Surrogate-model predictions

ML-r²SCAN+rVV10 predicts that the platinum diselenide (0001) (P-3m1)/lanthanum tristannide (100) (Pm-3m) interface has a work of separation of 1.2 J/m².
ML-r²SCAN+rVV10 gives the ScPdSb(110) (F-43m)/cadmium selenide (100) (F-43m) interface a work of separation of 1.6 J/m².
ML-r²SCAN+rVV10 predicts that the nickel disilicide (111) (Fm-3m)/dysprosium dihydride (111) (Fm-3m) interface has a work of separation of 2.6 J/m².
ML-r²SCAN+rVV10 gives the hafnium oxide (110) (Pca21)/lead metaantimonate (10-11) (P-31m) interface a work of separation of 1.8 J/m².
ML-r²SCAN+rVV10 predicts that Be(0001) on Li2O(110) (antifluorite structure) (remark: this method failed a lab check: a work of adhesion's change between two substrates) has a work of separation of 1.6 J/m².
ML-r²SCAN+rVV10 gives the palladium(001)/N-terminated Ti3AlN(111) (antiperovskite type) interface (remark: this method has passed no lab check, and failed one on pairs that react) a work of separation of 4 J/m².
ML-r²SCAN+rVV10 gives the SiGe(110) (F-43m)/SmSI(0001) (R-3m) interface a work of separation of 0.2 J/m².
ML-r²SCAN+rVV10 gives the vanadium(100) (Im-3m)/Ta5B6(111) (Cmmm) interface a work of separation of 4.7 J/m².
ML-r²SCAN+rVV10 predicts that the Ru2B3(10-12) (P63/mmc)/lead(111) (Fm-3m) interface has a work of separation of 2.2 J/m².
ML-r²SCAN+rVV10 predicts that the copper(100) (Fm-3m)/Pt3Ge(211) (I4/mcm) interface has a work of separation of 3.4 J/m².
ML-r²SCAN+rVV10 gives the thallium iodide (111) (Cmcm)/copper indium diselenide (110) (I-42d) interface a work of separation of 0.3 J/m².
ML-r²SCAN+rVV10 predicts that the pentavanadium trisilicide (110) (I4/mcm)/LaMg(110) (Pm-3m) interface has a work of separation of 2.8 J/m².
ML-r²SCAN+rVV10 gives I41/amd Sn(110) on P21/c Ba3P14(010) (remark: this method failed a lab check: work of separation) a work of separation of 0.6 J/m².
ML-r²SCAN+rVV10 gives the neodymium monotelluride (100) (Fm-3m)/yttrium disilicide (001) (I41/amd) interface a work of separation of 1.2 J/m².
ML-r²SCAN+rVV10 gives the vanadium monoboride (111) (Cmcm)/diyttrium carbide (10-14) (R-3m) interface a work of separation of 2.7 J/m².
ML-r²SCAN+rVV10 predicts that P4/mmm FeNi(001) on I41/a CaWO4(001) (remark: this method failed a lab check: work of separation) has a work of separation of 1.6 J/m².
ML-r²SCAN+rVV10 predicts that the zinc(0001) (P63/mmc)/tin telluride (100) (Fm-3m) interface (remark: this method failed a lab check: work of separation) has a work of separation of 0.7 J/m².
ML-r²SCAN+rVV10 gives the copper(111)/lanthanum oxychloride (001) (matlockite type) interface (remark: this method failed a lab check: a work of adhesion's change between two substrates) a work of separation of 0.5 J/m².
ML-r²SCAN+rVV10 predicts that the tantalum phosphide (001) (I41md)/barium hexafluorogermanate (10-10) (R-3m) interface (remark: this method failed a lab check: work of separation) has a work of separation of 1.1 J/m².
ML-r²SCAN+rVV10 predicts that the hafnium disulfide (0001) (P-3m1)/indium(I) iodide (010) (Cmcm) interface has a work of separation of 0.3 J/m².
ML-r²SCAN+rVV10 gives the Hf2Ge(112) (I4/mcm)/cadmium telluride (111)A (F-43m) interface (remark: this method failed a lab check: work of separation) a work of separation of 1.5 J/m².
ML-r²SCAN+rVV10 predicts that the copper(111)/Si-terminated pentamolybdenum trisilicide (110) (W5Si3 type) interface (remark: this method has passed no lab check, and failed one on pairs that react) has a work of separation of 3.1 J/m².
ML-r²SCAN+rVV10 gives the gallium(001) (Cmce)/arsenic trisulfide (010) (P21/c) interface (remark: this method failed a lab check: work of separation) a work of separation of 0.4 J/m².
ML-r²SCAN+rVV10 predicts that the niobium monoxide (100) (Pm-3m)/vanadium nitride (100) (Fm-3m) interface has a work of separation of 3.8 J/m².
ML-r²SCAN+rVV10 predicts that the ruthenium(10-11) (P63/mmc)/copper gallium diselenide (101) (I-42d) interface (remark: this method failed a lab check: work of separation) has a work of separation of 2.3 J/m².
ML-r²SCAN+rVV10 predicts that the Ni3Sn4(100) (C2/m)/KNdS2(0001) (R-3m) interface (remark: this method failed a lab check: work of separation) has a work of separation of 0.5 J/m².
ML-r²SCAN+rVV10 predicts that the zirconium digermanide (010) (Cmcm)/Bi2TeO5(100) (Aem2) interface (remark: this method failed a lab check: work of separation) has a work of separation of 1.4 J/m².
ML-r²SCAN+rVV10 predicts that the beryllium sulfide (110) (F-43m)/potassium telluride (110) (Fm-3m) interface has a work of separation of 0.5 J/m².
ML-r²SCAN+rVV10 gives the antimony(0001) (R-3m)/copper germanium telluride (121) (Imm2) interface a work of separation of 0.4 J/m².
ML-r²SCAN+rVV10 predicts that the MgAu(110) (Pm-3m)/manganese(II) fluoride (110) (P42/mnm) interface (remark: this method failed a lab check: work of separation) has a work of separation of 1.1 J/m².
ML-r²SCAN+rVV10 predicts that the magnesium(0001) (P63/mmc)/platinum ditelluride (0001) (P-3m1) interface has a work of separation of 0.8 J/m².
ML-r²SCAN+rVV10 gives P-31m CdAs2O6(10-11) on Pnma TaVO5(100) a work of separation of 0.2 J/m².